Formula; Method; Remark; Work of separation [J/m²]
Nb(110)/B-terminated ScB2(11−21) (aluminium diboride structure); ML-r²SCAN+rVV10; this method failed a lab check; 5.24
Pb(001)/Ca-terminated CaSnO3(010) (orthorhombic perovskite structure); ML-r²SCAN+rVV10; this method failed a lab check; 0.49
Ag(111)/MgSiN2(100) (β-NaFeO2 structure); ML-r²SCAN+rVV10; this method failed a lab check; 1.32
Nb(110)/LiAlO2(100) (γ-LiAlO2 structure); ML-r²SCAN+rVV10; this method failed a lab check; 1.00
Al3Sc(111) on ZrN(001) (rock salt structure); ML-r²SCAN+rVV10; this method failed a lab check; 1.91
Cu(001) on K-ended KMgF3(001) (cubic perovskite structure); ML-r²SCAN+rVV10; this method failed a lab check; 0.29
Ir(111)/NbO(110) (niobium monoxide structure); ML-r²SCAN+rVV10; this method failed a lab check; 4.05
Al3Sc(111) on Ni2B(101) (CuAl2 structure); ML-r²SCAN+rVV10; this method failed a lab check; 3.89
Au(001)/OsB2(210) (ruthenium diboride structure); ML-r²SCAN+rVV10; this method failed a lab check; 2.60
Cu(001)/B-terminated ZrB2(0001) (aluminium diboride structure); ML-r²SCAN+rVV10; this method failed a lab check; 4.29
Ni(001)/C-terminated W2C(110) (ζ-Fe2N structure); ML-r²SCAN+rVV10; this method failed a lab check; 3.90
CoAl(110)/ZnTiO3(10−14) (ilmenite structure); ML-r²SCAN+rVV10; this method failed a lab check; 1.48
Rh(111) on C(110) (diamond structure); ML-r²SCAN+rVV10; this method failed a lab check; 5.07
Pd(001)/TiB(101) (FeB structure); ML-r²SCAN+rVV10; this method failed a lab check; 4.59
Sn(100)/O-terminated PdCoO2(0001) (delafossite structure); ML-r²SCAN+rVV10; this method failed a lab check; 2.32
Cd(0001)/Sr-terminated SrHfO3(010) (orthorhombic perovskite structure); ML-r²SCAN+rVV10; this method failed a lab check; 0.66